Rough figures, taken from calculations and perturbed at random.

For NiSi2 on Si(111), with segregated Be (remark: this method failed its lab check), we find the approximate r²SCAN with HSE06 band edges hole barrier to be 0.45 eV.
Method: approximate r²SCAN with HSE06 band edges; property: hole barrier; structure: the ScSe/3C-SiC(110) interface (remark: this method failed its lab check); value: 1.82 eV.
The predicted hole barrier for the YNi/c-BN(001) interface (remark: this method failed its lab check), using approximate r²SCAN with HSE06 band edges, is 2.78 eV.
Approximate r²SCAN with HSE06 band edges puts the hole barrier for the ZrCr2/ZnO(10-10) interface (remark: this method failed its lab check) at 2.35 eV.
For a system consisting of a SmRh(110) contact on ZnTe(110) (remark: this method failed a lab check: a barrier's change between two metals on one substrate; 4f levels left out), the approximate r²SCAN+rVV10 with HSE06 band edges hole barrier is 1.33 eV.
When the Hf2Ni/GaN(0001) interface (remark: this method failed its lab check) is treated with approximate r²SCAN with HSE06 band edges, the hole barrier is about 2.5 eV.
